At the ML-r2SCAN+rVV10 level, tetragonal Tl3BeBr5 [#140] shows a theoretical density of 6.4 g/cm^3.